Estimated by a model fitted to DFT

ML-HSE06 run on wurtzite GaN in P63mc, Li interstitial beside the Ga vacancy (remark: shallow levels aren't counted) finished: 0/-1 charge-state transition energy above the VBM = 1.05 eV
surrogate HSE06 run on HfZrO4 in Pc, interstitial Cr atom paired with Ga substituting for Hf at nearest-neighbour distance, an ordered alloy (remark: shallow levels aren't counted) finished: transition level above valence band (0/-1) = 4.03 eV
ML-predicted HSE06 run on BN in F-43m, fluorine in place of one nitrogen atom beside aluminum replacing a boron atom (remark: shallow levels aren't counted) finished: 0/-2 charge-state transition energy above the VBM = 5.25 eV
ML-estimated HSE06 run on polar orthorhombic HfO2 in Pca21, B substituting for Hf next to a Lu_Hf substitution (remark: shallow levels aren't counted) finished: +1/0 thermodynamic level (from VBM) = 0.72 eV
ML-estimated HSE06 run on beta-Ga2O3, nearest-neighbor pair of Ca in place of one Ga atom and an As_O substitution (remark: shallow levels aren't counted) finished: 0/-1 charge-state transition energy above the VBM = 2.9 eV
estimated HSE06 run on alpha-Al2O3, La at a site normally held by Al adjacent to Sb substituting for Al (remark: shallow levels aren't counted) finished: position of the 0/-2 level above the VBM = 6.8 eV
estimated HSE06 run on 3C-SiC in F-43m, B_C-Fe_i pair (remark: shallow levels aren't counted) finished: location of ε(+3/+2) above the valence band edge = 0.04 eV
ML-predicted HSE06 run on wurtzite AlN, Mn on Al's site next to interstitial Li (remark: shallow levels aren't counted) finished: location of ε(+1/0) above the valence band edge = 1.65 eV
ML-HSE06 run on beta-Si3N4, complex of As on the N site and Sn at a Si site (remark: shallow levels aren't counted) finished: energy of the +1/0 transition above the valence band top = 1.26 eV
ML-predicted HSE06 run on bixbyite In2O3, S on O's site next to Sb on In's site (remark: shallow levels aren't counted) finished: thermodynamic +8/+4 level above the valence band = 0.34 eV
ML-predicted HSE06 run on monoclinic ZrO2 in P21/c, Y on Zr's site next to interstitial Na (remark: shallow levels aren't counted) finished: thermodynamic +1/0 level above the valence band = 0.36 eV
ML-predicted HSE06 run on 2H-WS2 in P63/mmc, rhenium atom occupying a tungsten site paired with a N_i interstitial (remark: shallow levels aren't counted) finished: thermodynamic charge transition level (+1/0) from the valence band = 0.25 eV
surrogate HSE06 run on rock-salt MgO, extra Li atom between lattice sites and Te substituting for O on neighbouring sites (remark: shallow levels aren't counted) finished: position of the +3/+2 level above the VBM = 0.98 eV
ML-predicted HSE06 run on alpha-quartz SiO2 in P3221, vacancy of O next to interstitial H (remark: shallow levels aren't counted) finished: ε(+3/+1) above the valence band maximum = 1.3 eV
ML-predicted hybrid DFT (HSE06) run on silicon, substitutional In next to a vanadium interstitial defect (remark: shallow levels aren't counted) finished: transition level above valence band (+1/0) = 0.85 eV
ML-estimated HSE06 run on zinc-blende GaAs in F-43m, Re on the Ga sublattice with a single P atom replacing Ga as its nearest neighbour (remark: shallow levels aren't counted) finished: position of the +3/+2 level above the VBM = 0.05 eV
estimated HSE06 run on rutile TiO2, substitutional W on the Ti sublattice next to substitutional W on the Ti sublattice (remark: shallow levels aren't counted) finished: energy of the +2/+1 transition above the valence band top = 3.02 eV
ML-predicted HSE06 run on orthorhombic Si2N2O, 1NN complex of Zr on the Si sublattice with substitutional Mg on the Si site (remark: shallow levels aren't counted) finished: ε(+1/0) referenced to the valence band edge = 0.3 eV
ML-HSE06 run on zinc-blende InP, complex of a Si atom occupying an In site and W substituting for In (remark: shallow levels aren't counted) finished: transition level above valence band (+4/+3) = 0.04 eV
ML-predicted HSE06 run on alpha-quartz GeO2 in P3121, 1NN complex of the B_Ge substitutional defect with one P atom in place of a host Ge atom (remark: shallow levels aren't counted) finished: +1/0 thermodynamic level (from VBM) = 1.01 eV
ML-predicted HSE06 run on zinc-blende GaP, nearest-neighbor pair of Zr on the Ga site and a Fe atom occupying a Ga site (remark: shallow levels aren't counted) finished: thermodynamic charge transition level (+1/0) from the valence band = 0.47 eV
ML-estimated HSE06 run on InGaZnO4 in P2/m, O vacancy beside In substituting for O, an ordered alloy (remark: shallow levels aren't counted) finished: location of ε(+3/+1) above the valence band edge = 1.72 eV
ML-estimated HSE06 run on cubic Y2O3 in Ia-3, Y vacancy next to the Se-on-O substitution (remark: shallow levels aren't counted) finished: position of the -1/-3 level above the VBM = 3 eV
surrogate HSE06 run on wurtzite ZnO in P63mc, single C atom replacing O with substitutional F on the O site as its nearest neighbour (remark: shallow levels aren't counted) finished: transition level above valence band (+3/+1) = 0.38 eV